formula	symmetry	functional	electron-phonon resistivity at 300 K [μΩ cm]
Pd1 Ru1 Ta4	P3112, trigonal	ML-r²SCAN	44.8